Surrogate-model predictions for materials that may not exist (not first-principles results).

[ML-r2SCAN+rVV10 with HSE06 band edges] Fe(110) contact to 1L-phosphorene (remark: this method failed a lab check): electron Schottky barrier = 0.60 eV
[ML-r2SCAN+rVV10] LuCuSe2 in P3m1, trigonal: compression modulus = 76 GPa
[ML-r2SCAN with HSE06's shift] (SiO₂)₀.₆₂₁(Y₂O₃)₀.₁₄₉(WO₃)₀.₂₃ glass (remark: a learned potential made the glass; this method failed a lab check): predicted Eg (Tauc) = 4.61 eV
[ML-r2SCAN+rVV10] Y5AsTe5 in C2/m, monoclinic: predicted Eg = 0.00 eV